## CaHfSn2 [Pmmn]
ML-r2SCAN results
E_form: -0.5 eV per atom

## F-43m AlP(111)A covered by I23 Bi12SiO20(110)
ML-r2SCAN+rVV10 results
remark: this method failed a lab check
separation work: 1.7 J/m2